Task: estimate the ML-r2SCAN+rVV10 result for a SnO (001) [P4/nmm]/BaSnF6 (11-20) [R-3] junction (remark: this method failed a lab check).
Answer: work of separation 0.22 J m⁻²

Q: What does ML-r2SCAN+rVV10 with HSE06 band edges give for a Li-on-Mg substitution in Mg3Ga2Se5S in P-4m2 (at the allowed chemical potentials that minimize its formation energy) (remark: further charges may be stable)?
A: The defect formation enthalpy with the Fermi energy at midgap is 0.46 eV.

Q: What does ML-r2SCAN+rVV10 with HSE06 band edges give for Im-3m Ta(110) on Fm-3m NdN(100) (remark: this method failed a lab check; 4f levels left out)?
A: The barrier height ΦBn is -0.49 eV.

Task: estimate the ML-r2SCAN result for Zr6CoSn2 in P-62m.
Answer: ΔEf -0.45 eV per atom